Machine-learning estimates, not calculations

silicon, P on Si's site next to interstitial C / ML-HSE06 / binding energy of the pair in charge state +1: 0.42 eV
β-Ga2O3, Li_i-Li_i complex / ML-predicted HSE06 / stabilization energy of the pair in Li_i(+1) + Li_i(+1) → Li_i–Li_i(+2): -0.19 eV
monoclinic ZrO2 (P21/c), Fe_Zr substitution paired with tantalum on the zirconium site / ML-predicted HSE06 / binding energy (attraction positive) for Fe_Zr(-1) + Ta_Zr(+1) → Fe_Zr–Ta_Zr(0): 0.26 eV
rhombohedral LaAlO3 (R-3c), As on La's site next to interstitial vanadium (V, which isn't a vacancy) / estimated HSE06 / binding energy of the complex (Fermi energy at the conduction band edge, energy released on pairing): 2.08 eV
zinc-blende InP, complex of N on the P site and Sn substituting for In / ML-HSE06 / charge-neutral pair binding energy: 0 eV
diamond-cubic Ge (Fd-3m), Ga-on-Ge substitution directly beside a single Br atom replacing Ge / estimated HSE06 / complex binding energy for total charge +1: 1.06 eV
zinc-blende ZnS, carbon on the sulfur site paired with a Te_S substitution / ML-estimated HSE06 / binding energy associated with C_S(0) + Te_S(+1) → C_S–Te_S(+1): 0.97 eV
c-In2O3, first-neighbour pair formed by the Al_In substitutional defect and substitutional Li on the In site / estimated HSE06 / binding energy for all-neutral constituents: 0.38 eV
wurtzite GaN (P63mc), phosphorus replacing a gallium atom paired with a nitrogen interstitial / ML-predicted HSE06 / binding energy evaluated at mid-gap: 1.14 eV
wurtzite ZnO (P63mc), first-neighbour pair formed by substitutional Cu on the Zn site and a single O interstitial / estimated HSE06 / binding energy of the neutral pair: 0.38 eV
romarchite (SnO), Ta_Sn-K_i complex / ML-HSE06 / binding energy (positive if they attract) (Fermi level at the conduction band's bottom): -0.16 eV
sinoite (Si2N2O), nearest-neighbor pair of hafnium on the silicon site and gallium substituting for silicon / ML-estimated HSE06 / binding energy for E_F pinned at the valence band's top: 0.28 eV
4H-SiC, Ga-on-Si substitution neighboring a vanadium-on-Si substitution / estimated HSE / binding energy of the complex (Ga_Si¹⁻ + vanadium_Si¹⁻ → (Ga_Si–vanadium_Si)²⁻, energy cost of separating the pair): -0.48 eV
low quartz (SiO2), nearest-neighbor pair of a H_i interstitial and a Cr atom at an interstitial site / ML-estimated HSE06 / binding energy for Cr_i(+1) + H_i(+1) → Cr_i–H_i(+2): -0.96 eV
zinc-blende CdTe, nearest-neighbour configuration of a single Li atom replacing Cd and Zn at a site normally held by Cd / estimated HSE06 / binding energy of the neutral pair: 0.01 eV
InGaZnO4 (P2/m), complex of substitutional Lu on the Ga sublattice and Si in place of one In atom, an ordered alloy / estimated HSE06 / energy lowering upon pairing, Lu_Ga(+1) + Si_In(+1) → Lu_Ga–Si_In(+2): 0.22 eV
2H-WSe2 (P63/mmc), vacancy on the W sublattice and substitutional Sr on the W site on neighbouring sites / ML-HSE06 / binding energy (positive if they attract) (between neutral defects): 2.76 eV
tetragonal SrTiO3, single Be atom replacing Sr and Na occupying one Sr site on neighbouring sites / surrogate HSE06 / energy released by the reaction Be_Sr(+1) + Na_Sr(-1) → Be_Sr–Na_Sr(0): -0.04 eV
polar orthorhombic HfO2, arsenic on the hafnium site next to substitutional selenium on the oxygen sublattice / ML-HSE06 / binding energy (positive if they attract) (Fermi level at mid-gap): 1.42 eV
wurtzite AlN, complex of Ba at a site normally held by Al and the H interstitial at nearest-neighbour separation / ML-HSE06 / binding energy (positive if they attract) (Ba_Al(0) + H_i(+1) → Ba_Al–H_i(+1)): 1.27 eV
α-Al2O3 (R-3c), one Na atom in place of a host Al atom and C at a site normally held by O side by side / ML-estimated HSE06 / energy gain upon C_O(+3) + Na_Al(-2) → C_O–Na_Al(+1): 3.76 eV
HfZrO4 (Pc), S on O's site next to W on Zr's site, an ordered alloy / ML-estimated HSE06 / association energy for S_O(0) + W_Zr(-4) → S_O–W_Zr(-4): 1.17 eV
zinc-blende GaSb, nearest-neighbour pair of Si substituting for Sb and Se substituting for Sb / ML-predicted HSE06 / binding energy (positive if they attract) (Fermi level at the valence band's top): 0.2 eV
CuAu-I ordered InGaAs2 (P-4m2), Ta on Ga's site next to interstitial Be, an ordered alloy / estimated HSE06 / binding energy associated with Ta_Ga(0) + Be_i(+2) + e⁻ → Ta_Ga–Be_i(+1): 0.42 eV
HfSiO4 (I41/amd), substitutional arsenic on the oxygen sublattice paired with molybdenum replacing a silicon atom / ML-predicted HSE06 / binding energy (positive if they attract) (between neutral defects): 2.34 eV
zinc-blende SiGe, single Si vacancy as a nearest neighbour of Be substituting for Si, an ordered alloy / surrogate HSE06 / fixed-charge binding energy (q = 0): 0.9 eV
hexagonal La2O3, Y occupying one La site paired with C substituting for La at nearest-neighbour distance / ML-estimated HSE06 / binding energy evaluated at the conduction band's bottom: 0.09 eV
h-BN (P63/mmc), N on B's site next to interstitial Na / estimated HSE06 / association energy for N_B(0) + Na_i(+1) → N_B–Na_i(+1): 0.62 eV
zinc-blende GaAs, F atom occupying an As site paired with Sc in place of one Ga atom / surrogate HSE06 / Fermi-level-dependent binding energy at the conduction band's bottom: 0.99 eV
cubic Y2O3 (Ia-3), Zr_Y-C_i pair / ML-predicted HSE06 / binding energy of the pair in charge state +1: 0.5 eV
β-Si3N4 (P63/m), Fe substituting for Si directly beside a single Sc atom replacing Si / estimated HSE06 / fixed-charge binding energy (q = -3): -1.02 eV
zinc-blende BAs, lithium replacing a boron atom paired with magnesium on the boron site / ML-HSE06 / binding energy of the pair in charge state 0: 0.7 eV